Predictions of a model fitted to DFT for known or invented materials (not first-principles results):

With ML-r²SCAN, we obtain for ZrMo$_6$O$_{20}$ (C2/m) a vibrational free energy (100 K) of 72 meV/atom.

Calculations on triclinic PbMgCrP<sub>2</sub>O<sub>8</sub> (No. 2) with ML-r2SCAN+U yield a vibrational free energy (100 K) of 82 meV/atom.

Calculations on Bi$_3$SiN$_4$F (Pnma) with ML-r²SCAN yield a vibrational free energy (100 K) of 58 meV/atom.

Calculations on Ag2Al2TeS3 (C2) with ML-r²SCAN yield a vibrational free energy (100 K) of 31 meV/atom.

Calculations on Sr$_4$SiAs$_4$ (Fm$\bar{3}$) with ML-r²SCAN yield a vibrational free energy (100 K) of 21 meV/atom.

Calculations on SrCa$_3$MgSe$_5$ (R3m) with ML-r2SCAN+rVV10 yield a vibrational free energy (100 K) of 23 meV/atom.

Calculations on BaCd2Ge2 (I4/mmm) with ML-r²SCAN yield a vibrational free energy (100 K) of 10 meV/atom.

Calculations on HgZn2S3 (Cc) with ML-r2SCAN+rVV10 yield a vibrational free energy (100 K) of 30 meV/atom.

Calculations on MgInCrTe$_4$ (Imma) with ML-r²SCAN yield a vibrational free energy (100 K) of 17 meV/atom.

Calculations on Sr3AsSe4Br (P63mc) with ML-r2SCAN+rVV10 yield a vibrational free energy (100 K) of 14 meV/atom.

Calculations on Ra$_3$CaO$_4$ (Cmmm) with ML-r²SCAN yield a vibrational free energy (100 K) of 26 meV/atom.

With ML-r2SCAN+U, we obtain for Co2Te2Mo2O9 (Pmn21) a vibrational free energy (100 K) of 61 meV/atom.

Calculations on Na$_3$MgFeCl$_7$ (P1) with ML-r2SCAN+rVV10 yield a vibrational free energy (100 K) of 25 meV/atom.

With ML-r²SCAN, we obtain for SrTiSi$_3$O$_9$ (P$\bar{6}$c2) a vibrational free energy (100 K) of 89 meV/atom.

Calculations on CaTaOS$_2$ (C2/m) with ML-r²SCAN yield a vibrational free energy (100 K) of 44 meV/atom.

Calculations on Ca$_3$Mo$_2$Ge$_3$O$_{12}$ (Ia$\bar{3}$d) with ML-r2SCAN+U yield a vibrational free energy (100 K) of 68 meV/atom.

With ML-r²SCAN, we obtain for MgAl2O(BO3)2 (R-3c) a vibrational free energy (100 K) of 105 meV/atom.

Calculations on CrHf$_3$S$_8$ (R$\bar{3}$m) with ML-r2SCAN+rVV10 yield a vibrational free energy (100 K) of 35 meV/atom.

Calculations on Gd$_3$AlS$_6$ (Cmc2$_1$) with ML-r²SCAN yield a vibrational free energy (100 K) of 35 meV/atom.

Calculations on In$_3$VF$_7$ (P1) with ML-r2SCAN+rVV10 yield a vibrational free energy (100 K) of 33 meV/atom.

Calculations on CaZnPt2O6 (Cmmm) with ML-r²SCAN yield a vibrational free energy (100 K) of 69 meV/atom.

With ML-r2SCAN+rVV10, we obtain for ordered KNaSe$_{0.5}$S$_{0.5}$ (P4mm) a vibrational free energy (100 K) of 21 meV/atom.

Calculations on AgLiPTe4 (I-4) with ML-r2SCAN+rVV10 yield a vibrational free energy (100 K) of 16 meV/atom.

Calculations on Tl$_3$NaCr$_2$O$_8$ (C2/c) with ML-r²SCAN yield a vibrational free energy (100 K) of 51 meV/atom.